Estimated by a model fitted to DFT

{"compound": "polar orthorhombic HfO2", "system": "one Mn atom in an interstitial position with Te at a site normally held by O as its nearest neighbour", "method": "ML-HSE06", "pair binding energy (Te_O(0) + Mn_i(+1) → Te_O–Mn_i(+1)) [eV]": 0.65}
{"compound": "3C-SiC", "system": "Be occupying one C site with the B-on-Si substitution as its nearest neighbour", "method": "surrogate HSE06", "binding energy (positive if they attract) (B_Si(-1) + Be_C(-1) → B_Si–Be_C(-2)) [eV]": 0.45}